{"compound": "AsTe glass (atomic ratio As:Te = 49:51)", "method": "an ML model of a learned potential", "density [g/cm³]": 5.35}
{"compound": "AsSbTe glass (atomic ratio As:Sb:Te = 12:26:62)", "method": "an ML model of a learned potential", "density [g/cm³]": 5.93}
{"compound": "Si27.6Al6.9O65.5 glass", "method": "an ML model of a learned potential", "density [g/cm³]": 2.25}
{"compound": "amorphous Sc64Si36 oxide", "method": "an ML model of a learned potential", "density [g/cm³]": 3.28}